According to ML-DFT (r2SCAN), Ca2Ti4ZnSi3 (P-4m2) has a resistivity times mean free path of 33.2 ×10⁻¹⁶ Ω m². According to ML-DFT (r2SCAN), Pd2PtIn (P4/mmm) has a resistivity times mean free path of 9.5 ×10⁻¹⁶ Ω m². At the ML-DFT (r2SCAN) level, AgNi₆S₈ (R3̄, No. 148) shows a resistivity times mean free path of 74 ×10⁻¹⁶ Ω m². According to ML-DFT (r2SCAN), Sc₂LiSn₆ (Cmmm, No. 65) has a resistivity times mean free path of 19.6 ×10⁻¹⁶ Ω m². At the ML-DFT (r2SCAN) level, ZrVSi (Pnma, No. 62) shows a resistivity times mean free path of 20.8 ×10⁻¹⁶ Ω m². At the ML-DFT (r2SCAN) level, La₂₃HfAl₇₂ (P6̄m2, No. 187) shows a resistivity times mean free path of 35.8 ×10⁻¹⁶ Ω m². According to ML-DFT (r2SCAN), Mo₃NiN (Pm3̄m, No. 221) has a resistivity times mean free path of 8.9 ×10⁻¹⁶ Ω m². According to ML-DFT (r2SCAN), ZnCuSn (F-43m) has a resistivity times mean free path of 9.2 ×10⁻¹⁶ Ω m². According to ML-DFT (r2SCAN), Ti₄Fe₂Ga₅ (P2/m, No. 10) has a resistivity times mean free path of 19.6 ×10⁻¹⁶ Ω m². According to ML-DFT (r2SCAN), LaPd5 (P6/mmm) has a resistivity times mean free path of 11.5 ×10⁻¹⁶ Ω m². According to ML-DFT (r2SCAN), GaNb₄Pt₅ (P4/mmm, No. 123) has a resistivity times mean free path of 11.1 ×10⁻¹⁶ Ω m². According to ML-DFT (r2SCAN), TiIr2Ga3 (C2/m) has a resistivity times mean free path of 24.9 ×10⁻¹⁶ Ω m². According to ML-DFT (r2SCAN), LaRuZn₃ (Immm, No. 71) has a resistivity times mean free path of 17.5 ×10⁻¹⁶ Ω m². At the ML-DFT (r2SCAN) level, Sr₅Hf₂Au₆ (C222₁, No. 20) shows a resistivity times mean free path of 32.6 ×10⁻¹⁶ Ω m². At the ML-DFT (r2SCAN) level, La₂Au₃Si₃ (P6₃/m, No. 176) shows a resistivity times mean free path of 26.4 ×10⁻¹⁶ Ω m². At the ML-DFT (r2SCAN) level, Y₅W₂Al (I4/mcm, No. 140) shows a resistivity times mean free path of 25.8 ×10⁻¹⁶ Ω m².